Estimated by a model fitted to DFT

Within ML-r2SCAN+rVV10, C2/m Hf2Te(100) on Pnma NiSi(001) is found to have a work of separation of 2.2 J/m².
Within ML-r2SCAN+rVV10, Pm-3m YbIn(110) on Fd-3m NdPt2(110) is found to have a work of separation of 2.88 J/m².
UO3(100)/Ga2Te5(121) was studied in ML-r2SCAN+rVV10, where its work of separation equals 0.58 J/m².
Within ML-r2SCAN+rVV10, the interface between RuAl(110) and monoclinic tungsten trioxide-structured WO3(010) (remark: this method failed a lab check: a work of adhesion's change between two substrates) is found to have a work of separation of 1.17 J/m².